Calculated results with some random noise added

quartz (SiO2) (P3221), Hf on Si's site next to S on O's site; approximate HSE06 (remark: the host may rearrange around Hf_Si–S_O(+2)); transition level above valence band (+2/+1) 0.81 eV
β-Ga2O3 (C2/m), N on the O site next to a V_Ga vacancy; approximate HSE06 (remark: N_O–v_Ga(+1) can rearrange into a lower defect; N_O–v_Ga can rearrange into a lower defect); ε(+3/+1) − E_V 1.6 eV